Compound	Symmetry	System	Method	Remark	Result
hydrogen in silver at 800 K	-	-	ML-r2SCAN	-	Gibbs free energy of grain boundary segregation 0.01 eV
Ba8Te7Se	Im-3	-	ML-r2SCAN+rVV10	without LO-TO splitting	highest Γ-point phonon frequency 123 cm⁻¹
Tl2HgCdInTa3O14	C2/c	-	ML-r2SCAN+rVV10	-	bulk elastic modulus 168 GPa
Zn4Cd3InAgSe6S3	P212121	-	ML-r2SCAN+rVV10, without spin-orbit coupling, averaged at 300 K, over all directions	-	direction-averaged hole mass 0.95 m0
Hg0.25Cd0.6875Mg0.0625Te/In0.75Al0.25Sb on In0.75Al0.25Sb(001)	-	-	ML-HSE06 + spin-orbit coupling	this method failed a lab check	conduction band lineup (In0.75Al0.25Sb measured from Hg0.25Cd0.6875Mg0.0625Te) 0.07 eV
Ti	P63/mmc	dilute O solute	ML-r2SCAN	-	solution energy relative to the elemental solute -3.88 eV
C12H9Br3Au2Zn	P-1	-	ML-r2SCAN+rVV10	-	CBM effective mass 1.63 m0
TiSi2-type RuAl2	-	substitutional silicon on the aluminum site, at the allowed chemical potentials that minimize its formation energy	ML-r2SCAN with HSE06 band edges	further charges may be stable	defect formation energy with EF halfway between the VBM and CBM 0.34 eV
Sn4OBr6	P63mc	-	ML-HSE06	-	electronic part of the relative permittivity (εel) 5.08
fcc rhodium(100) contact to cubic lanthanum oxide (110)	-	-	ML-r2SCAN+rVV10 with HSE06 band edges	this method failed a lab check	n-type Schottky barrier height 2.11 eV
a-Fe0.91Ta0.06Co0.03	-	-	ML-r2SCAN	a learned potential made the glass	mass per unit volume 8.52 g/cm³
film of orthorhombic sodium tetrafluoroaluminate (010) on cubic lanthanum phosphide (100)	-	-	ML-r2SCAN+rVV10	this method failed a lab check	W_sep 0.34 J/m²
zinc tin bismuth boride Zn10Sn6Bi12B5	Immm	-	ML-r2SCAN+rVV10	-	E_form 0.12 eV/atom
CuF2 (copper(II) fluoride)	P213	-	ML-PBE0	-	static relative permittivity 5.93
Rb2Pd3Se4	Fddd	-	ML-r2SCAN and r2SCAN+rVV10	-	electronic part of the relative permittivity (εel) 7.32
Cu2CdGeTe4	I-4	calculated at 300 K	ML-r2SCAN+rVV10	-	κL (isotopically pure) 5.0 W/m·K
In0.9375Ga0.0625P/Al0.4375Ga0.5625As on InP(001)	-	-	ML-HSE06 + spin-orbit coupling	this method failed a lab check	conduction band lineup (Al0.4375Ga0.5625As measured from In0.9375Ga0.0625P) 0.35 eV
CuAu(101)–baddeleyite-structured zirconia(001) interface	-	-	ML-r2SCAN+rVV10 with HSE06 band edges	-	n-type Schottky barrier height 1.46 eV
Hf-Zr-Mg-Al compound HfZrMgAl	Amm2	-	ML-r2SCAN, quasi-harmonic to first order	-	mean linear thermal expansion coefficient at 300 K from r2SCAN 9.3 ppm/°C
bismuth vanadium telluride Bi2VTe4	R-3m	temperature: 300	ML-r2SCAN+rVV10	-	directionally averaged lattice thermal conductivity κl at 300 K for a monoisotopic composition (Peierls–Boltzmann equation, r2SCAN) 2.40 W/m·K
zinc gallium hydride ZnGa12H12	P-1	-	ML-HSE06	-	estimated band-gap energy 1.60 eV
BaLaAl10Zn2Ru	P1	-	ML-LDA	-	shear modulus μ 51 GPa
MgHgSi2P4	I-4	substitutional terbium on the mercury site, at the allowed chemical potentials that minimize its formation energy	ML-r2SCAN with HSE06 band edges	further charges may be stable	defect formation energy with EF halfway between the VBM and CBM 1.59 eV
MoPt3	Pmmn	Pt and Mo on each other's sites, charge: 0	ML-r2SCAN	-	formation energy of a close antisite pair 1.38 eV